These calculated values have been blurred a little, so none is exact.

Note on a ZrSSe/SnSe2 van der Waals heterostructure: ΔE_c (top layer relative to the bottom layer) with approximate r²SCAN+rVV10 with HSE06 band edges is about 0.3 eV.
Within the approximate HSE approximation, the 3D migration barrier for Ru migration by the interstitial mechanism in ZnS (F-43m, zinc-blende, charge 0, unpaired electrons: 2) takes the value 0.6 eV.
The approximate r²SCAN result for the unrelaxed interfacial separation energy per unit area of SiO2 with an IrRu metal gate (remark: a learned potential made the glass) is 0.4 J/m^2.
Question: For the H_i-O_i complex in ferroelectric orthorhombic HfO2, what is the (+/-) thermodynamic transition level above the valence band edge in approximate r²SCAN? Answer: about 1.0 eV.
Method: approximate r²SCAN (Ansatz, on a learned potential's structure, mesh ang: 32); property: grain boundary segregation energy per defect; structure: the Cu Σ9(114) GB with S segregated to the spacious substitutional site; value: -0.22 eV.
